Surrogate-model predictions (not simulated directly).

SrMgSc4Sb2Os2 [P4/nmm] by ML-GGA-PBEsol → shear modulus 43.1 GPa